Machine-learning estimates for materials that may not exist:

Crystal  Space group  Method  Band gap Eg neglecting spin-orbit coupling (r2SCAN) [eV]
Na5P4SrTa  Cc, No. 9  ML-r²SCAN  1.8